Approximate values: calculated results with some random noise added.

The entry for Zr-vacancy-assisted migration of Zr-site Ti in rock-salt zirconium nitride (remark: The lowest form has the vacancy as far from the guest as the definition allows, so they may repel, and be kept together only by the definition) records the approximate r²SCAN energy of the highest-lying transition state in which the impurity atom moves as about 3.4 eV.
As for Zr-vacancy-assisted migration of Zr-site Y in monoclinic zirconia (q = -5) (remark: The guest and the vacancy have formal charges of one sign, so they may repel, and be kept together only by the definition), the energy of the highest-lying transition state in which the impurity atom moves with approximate r²SCAN comes out at 3.01 eV.
Using approximate r²SCAN, we find that the energy of the highest-lying transition state in which the impurity atom moves for O-vacancy-assisted migration of O-site S in rutile germanium dioxide (q = 0) is about 1.98 eV.
Question: For Al-vacancy-assisted migration of Al-site Hf in zinc-blende aluminum arsenide (q = -2), what is the energy of the highest-lying transition state in which the impurity atom moves in approximate HSE06? Answer: about 0.5 eV.
For Al-vacancy-assisted migration of Al-site Pt in fcc aluminum, we find the approximate r²SCAN energy of the highest-lying transition state in which the impurity atom moves to be about 1.52 eV.
